Formula & Symmetry & System & Functional & Remark & Ionization potential (IP) [eV] \\
\hline
DyFeO$_{3}$ (11$\bar{2}$0) & P6$_{3}$/mmc & from the bulk band edges & ML-DFT-r2SCAN & 4f levels left out & 5.24 \\
In$_{24}$Al$_{7}$BN$_{32}$ (1$\bar{1}$0) & P1 & from the bulk band edges & ML-DFT-HSE06 & - & 5.71 \\
ScGaS$_{3}$ (530) & Cmc2$_{1}$ & from the bulk band edges & ML-DFT-HSE06 & - & 6.82 \\
Sr$_{4}$LaY$_{3}$Ga$_{4}$Se$_{4}$S$_{12}$ (001) & P1 & from the bulk band edges & ML-DFT-HSE06 & - & 6.09 \\
BaSnHfO$_{5}$ (11$\bar{1}$) & C2/c & from the bulk band edges & ML-DFT-HSE06 & - & 6.56 \\
ordered Cd$_{0.5}$Zn$_{0.5}$Te (102) & I$\bar{4}$2d & from the bulk band edges & ML-r2SCAN+rVV10 & - & 5.46 \\
CsSeH (110) & I4/m & from the bulk band edges & ML-r2SCAN+rVV10 & - & 4.54 \\
CsFeS2 & Immm & (001) surface, from the bulk band edges & ML-DFT-HSE06 & - & 4.77 \\
SnSr$_{2}$Hf$_{3}$O$_{10}$ (101) & P4/mmm & from the bulk band edges & ML-DFT-HSE06 & - & 6.67 \\
Ca2PO3N & Pnma & (101) surface, from the bulk band edges & ML-r2SCAN+rVV10 & - & 4.80 \\
NiIrF6 & R-3 & (10-14) surface, from the bulk band edges & ML-DFT-r2SCAN & - & 7.58 \\
Ca$_{3}$SnO$_{2}$(AlO$_{3}$)$_{2}$ (112) & C2/m & from the bulk band edges & ML-DFT-r2SCAN & - & 6.43 \\
CaNiPd$_{3}$O$_{8}$ (10$\bar{1}$1) & R$\bar{3}$m & from the bulk band edges & ML-DFT-r2SCAN & - & 6.08 \\
Sr5VN5 & C2/m & (11-1) surface, from the bulk band edges & ML-r2SCAN+rVV10 & - & 2.23 \\
Mg5SeS4 & R3m & (11-20) surface, from the bulk band edges & ML-r2SCAN+rVV10 & - & 6.23 \\
RaCuPtF$_{8}$ (001) & P4/ncc & from the bulk band edges & ML-DFT-HSE06 & - & 8.56 \\
Rb$_{2}$MgSiS$_{4}$ (010) & Fddd & from the bulk band edges & ML-DFT-HSE06 & - & 5.94 \\
FeBiO3 & R-3c & (01-12) surface, from the bulk band edges & ML-DFT-HSE06 & - & 5.75 \\
AuZn$_{2}$InSb$_{8}$ (10$\bar{1}$) & P2$_{1}$ & from the bulk band edges & ML-DFT-r2SCAN & - & 4.66 \\
Be$_{2}$GeZrN$_{4}$ (001) & P2$_{1}$ & from the bulk band edges & ML-DFT-r2SCAN & - & 5.82 \\
ZrNbWN$_{5}$ (112) & C2/m & from the bulk band edges & ML-DFT-HSE06 & - & 6.50 \\
InTe (010) & C2/m & from the bulk band edges & ML-DFT-HSE06 & - & 5.27 \\
ZrAg2WO6 & P-1 & (1-11) surface, from the bulk band edges & ML-DFT-r2SCAN & - & 6.33 \\
C$_{11}$H$_{12}$OS$_{2}$ (001) & P$\bar{1}$ & from the bulk band edges & ML-DFT-r2SCAN & - & 4.77 \\